Machine-learning estimates, not calculations

P6/mmm NdGa2(10-12) on Fm-3m Au(100)
functional: ML-estimated r²SCAN+rVV10
work of separation W_sep: 2.7 J/m²

Ni(111) on an Al-terminated LiAlO2(101) substrate
functional: ML-estimated r²SCAN+rVV10
remark: this method failed a lab check: a work of adhesion's change between two substrates
work of separation W_sep: 1.6 J/m²

Ce(111) on a MoC(10−10) substrate
functional: ML-estimated r²SCAN+rVV10
remark: this method has passed no lab check, and failed one on pairs that react
work of separation W_sep: 4.4 J/m²

orthorhombic GeSe(001) grown on tetragonal CaMoO4(001)
functional: ML-estimated r²SCAN+rVV10
work of separation W_sep: 0.3 J/m²